Bi2TeO6 (010) (Cmce) deposited on CaHBr (001) (P4/nmm) | ML-r2SCAN+rVV10 with HSE06 band edges | valence band step from CaHBr to Bi2TeO6 -0.45 eV
HfS2 (0001) (P-3m1) deposited on Co3O4 (100) (Fd-3m) | ML-r2SCAN+rVV10 with HSE06 band edges | valence band step from Co3O4 to HfS2 0.95 eV